Output of a DFT surrogate for materials that may not exist (not first-principles results).

## interface of KNb0.5Sb0.5O3 with CaZrO3, pseudomorphic on SrTiO3(001)
an ML model of a dielectric-dependent hybrid+SOC results
remark: this method failed a lab check
E_v(first layer) - E_v(second layer): -0.20 eV

## interface of Ba0.5Ca0.5HfO3 with YInO3, pseudomorphic on NaSbO3(001)
an ML model of a dielectric-dependent hybrid+SOC results
remark: this method failed a lab check
E_v(first layer) - E_v(second layer): -0.58 eV

## interface of AgNbO3 with KTaO3, pseudomorphic on NaNbO3(001)
an ML model of a dielectric-dependent hybrid+SOC results
remark: this method failed a lab check
E_v(first layer) - E_v(second layer): 1.17 eV

## β-Al0.5In0.25Ga1.25O3/β-Al0.5Ga1.5O3 on β-Al1.25In0.5Ga0.25O3(−201)
an ML model of a dielectric-dependent hybrid+SOC results
remark: this method failed a lab check
E_v(first layer) - E_v(second layer): 0.14 eV

## interface of PbTiO3 with La0.5Y0.5ScO3, pseudomorphic on SrSnO3(001)
an ML model of a dielectric-dependent hybrid+SOC results
remark: this method failed a lab check
E_v(first layer) - E_v(second layer): 1.12 eV

## interface of LaSc0.25In0.75O3 with Ba0.5Sr0.5Zr0.25Hf0.75O3, pseudomorphic on PrScO3(001)
an ML model of a dielectric-dependent hybrid+SOC results
remark: this method failed a lab check
E_v(first layer) - E_v(second layer): 0.68 eV

## KTaO3/NaNbO3 on AgTaO3(001)
an ML model of a dielectric-dependent hybrid+SOC results
remark: this method failed a lab check
E_v(first layer) - E_v(second layer): -0.13 eV

## interface of Ca0.5Sr0.5ZrO3 with LaScO3, pseudomorphic on NdScO3(001)
an ML model of a dielectric-dependent hybrid+SOC results
remark: this method failed a lab check
E_v(first layer) - E_v(second layer): -0.58 eV